Estimated by a model fitted to DFT

I4/mcm CuAl2(211) on F-43m CdTe(110) was studied in ML-predicted r²SCAN+rVV10 (remark: this method failed a lab check: work of separation), where its work of separation equals 0.77 J m⁻².
NiAs-type RhTe(10-11) on a rhombohedral RbTmO2(10-11) substrate was studied in ML-predicted r²SCAN+rVV10 (remark: this method failed a lab check: work of separation), where its work of separation equals 0.76 J m⁻².
cubic CuI(100) on a hexagonal BeO(10-10) substrate was studied in ML-predicted r²SCAN+rVV10, where its work of separation equals 0.43 J m⁻².
Within ML-predicted r²SCAN+rVV10, rock-salt InTe(111) on a hexagonal La(0001) substrate is found to have a work of separation of 1.92 J m⁻².
Within ML-predicted r²SCAN+rVV10, Fm-3m TaC(100) on I4/mmm SnF4(001) (remark: this method failed a lab check: work of separation) is found to have a work of separation of 1.34 J m⁻².
Within ML-predicted r²SCAN+rVV10, cubic Co2MnSi(111) on a trigonal SrMg2Sb2(0001) substrate (remark: this method failed a lab check: work of separation) is found to have a work of separation of 2.21 J m⁻².
Within ML-predicted r²SCAN+rVV10, orthorhombic Nb2C(100) on a hexagonal Ru(0001) substrate is found to have a work of separation of 3.93 J m⁻².
Within ML-predicted r²SCAN+rVV10, I4/m Nb5Se4(110) on Pnma PdGe(101) is found to have a work of separation of 1.37 J m⁻².
Within ML-predicted r²SCAN+rVV10, hexagonal NiSb(10-11) on a hexagonal InN(11-20) substrate (remark: this method failed a lab check: work of separation) is found to have a work of separation of 1.83 J m⁻².
tetragonal Sn(110) on an AlB2-type YSi2(11-20) substrate was studied in ML-predicted r²SCAN+rVV10, where its work of separation equals 1.13 J m⁻².
P4/nmm ZrS(001) on P41212 SiO2(001) was studied in ML-predicted r²SCAN+rVV10 (remark: this method failed a lab check: work of separation), where its work of separation equals 1.41 J m⁻².
tetragonal CoPt(100) on a CrB-type NiB(010) substrate was studied in ML-predicted r²SCAN+rVV10, where its work of separation equals 3.57 J m⁻².
Pnma FeB(210) on P-6m2 MoP(10-11) was studied in ML-predicted r²SCAN+rVV10, where its work of separation equals 3.35 J m⁻².
the Rh(111)/YB6(111) interface was studied in ML-predicted r²SCAN+rVV10 (remark: this method has passed no lab check, and failed one on pairs that react), where its work of separation equals 3.69 J m⁻².
fcc Pd(111) on an orthorhombic YSi(001) substrate was studied in ML-predicted r²SCAN+rVV10, where its work of separation equals 3.72 J m⁻².
Within ML-predicted r²SCAN+rVV10, bcc Li(110) on an orthorhombic Ba2PdF6(100) substrate (remark: this method failed a lab check: work of separation) is found to have a work of separation of 1.5 J m⁻².